formula	functional	remark	result
β-(AlxGa1−x)2O3 (x = 0.625)/β-AlxIn1−xGaO3 (x = 0.75) interface, strained to β-Al1.5In0.25Ga0.25O3 (010)	an ML model of a dielectric-dependent hybrid+SOC	this method failed a lab check	barrier height for holes going from β-Al1.25Ga0.75O3 to β-Al0.75In0.25GaO3 -0.11 eV
β-Al1.5In0.25Ga0.25O3/β-Al0.75In0.5Ga0.75O3 interface, strained to β-AlIn0.5Ga0.5O3 (010)	an ML model of a dielectric-dependent hybrid+SOC	this method failed a lab check	barrier height for holes going from β-Al1.5In0.25Ga0.25O3 to β-Al0.75In0.5Ga0.75O3 -0.21 eV
KNbO3/PbHfO3 interface, strained to GdScO3 (001)	an ML model of a dielectric-dependent hybrid+SOC	this method failed a lab check	barrier height for holes going from KNbO3 to PbHfO3 -0.77 eV
β-(TixGa1−x)2O3 (x = 0.375)/β-(AlxGa1−x)2O3 (x = 0.625) interface, strained to β-AlIn0.5Ga0.5O3 (−201)	an ML model of a dielectric-dependent hybrid+SOC	this method failed a lab check	barrier height for holes going from β-Ti0.75Ga1.25O3 to β-Al1.25Ga0.75O3 0.57 eV
β-Ga2O3/β-(AlxGa1−x)2O3 (x = 0.75) interface, strained to β-Al1.5Ga0.5O3 (−201)	an ML model of a dielectric-dependent hybrid+SOC	this method failed a lab check	barrier height for holes going from β-Ga2O3 to β-Al1.5Ga0.5O3 0.42 eV
SrZrxGe1−xO3 (x = 0.25)/SrSnO3 interface, strained to KNbO3 (001)	an ML model of a dielectric-dependent hybrid+SOC	this method failed a lab check	barrier height for holes going from SrZr0.25Ge0.75O3 to SrSnO3 0.76 eV
BiAlxSc1−xO3 (x = 0.25)/KTaxNb1−xO3 (x = 0.5) interface, strained to BaTiO3 (001)	an ML model of a dielectric-dependent hybrid+SOC	this method failed a lab check	barrier height for holes going from BiAl0.25Sc0.75O3 to KTa0.5Nb0.5O3 0.77 eV
β-Al0.25In0.5Ga1.25O3/β-(InxGa1−x)2O3 (x = 0.25) interface, strained to β-AlGaO3 (010)	an ML model of a dielectric-dependent hybrid+SOC	this method failed a lab check	barrier height for holes going from β-Al0.25In0.5Ga1.25O3 to β-In0.5Ga1.5O3 0.11 eV
LaGaxY1−xO3 (x = 0.5)/LaAlxSc1−xO3 (x = 0.25) interface, strained to NaSbO3 (001)	an ML model of a dielectric-dependent hybrid+SOC	this method failed a lab check	barrier height for holes going from LaGa0.5Y0.5O3 to LaAl0.25Sc0.75O3 -0.11 eV
β-AlGaO3/β-AlInxGa1−xO3 (x = 0.5) interface, strained to β-AlIn0.25Ga0.75O3 (−201)	an ML model of a dielectric-dependent hybrid+SOC	this method failed a lab check	barrier height for holes going from β-AlGaO3 to β-AlIn0.5Ga0.5O3 -0.45 eV
β-AlGaO3/β-Al0.75In0.25GaO3 on β-Al0.25Ga1.75O3(−201)	an ML model of a dielectric-dependent hybrid+SOC	this method failed a lab check	barrier height for holes going from β-AlGaO3 to β-Al0.75In0.25GaO3 -0.26 eV
BaxCa1−xSnO3 (x = 0.5)/SrSnxTi1−xO3 (x = 0.25) interface, strained to KNb0.25Sb0.75O3 (001)	an ML model of a dielectric-dependent hybrid+SOC	this method failed a lab check	barrier height for holes going from Ba0.5Ca0.5SnO3 to SrSn0.25Ti0.75O3 -0.70 eV
β-Al0.75In0.5Ga0.75O3/β-(AlxGa1−x)2O3 (x = 0.375) interface, strained to β-Al0.25Ga1.75O3 (−201)	an ML model of a dielectric-dependent hybrid+SOC	this method failed a lab check	barrier height for holes going from β-Al0.75In0.5Ga0.75O3 to β-Al0.75Ga1.25O3 0.43 eV
AgTaO3/KxNa1−xTaO3 (x = 0.5) interface, strained to Ba0.5Pb0.5TiO3 (001)	an ML model of a dielectric-dependent hybrid+SOC	this method failed a lab check	barrier height for holes going from AgTaO3 to K0.5Na0.5TaO3 0.64 eV
β-(AlxGa1−x)2O3 (x = 0.375)/β-Al1.25In0.25Ga0.5O3 interface, strained to β-AlIn0.25Ga0.75O3 (010)	an ML model of a dielectric-dependent hybrid+SOC	this method failed a lab check	barrier height for holes going from β-Al0.75Ga1.25O3 to β-Al1.25In0.25Ga0.5O3 0.17 eV
LaGaO3/AgNbO3 interface, strained to KTa0.5Nb0.5O3 (001)	an ML model of a dielectric-dependent hybrid+SOC	this method failed a lab check	barrier height for holes going from LaGaO3 to AgNbO3 -0.83 eV